Surrogate-model predictions

* monoclinic hafnium dioxide, Ta dopant on a Hf site neighboring Ni at an interstitial site: ML-estimated HSE (remark: shallow levels aren't counted) (+/0) defect level above the top of the valence band 4.41 eV
* 4H-SiC [P63mc], vacancy of C next to interstitial Ni: ML-HSE (remark: shallow levels aren't counted) (0/−) defect level above the top of the valence band 2.27 eV
* wurtzite GaN [P63mc], Mn on Ga's site next to S on N's site: ML-estimated HSE (remark: shallow levels aren't counted) (+/0) defect level above the top of the valence band 1.22 eV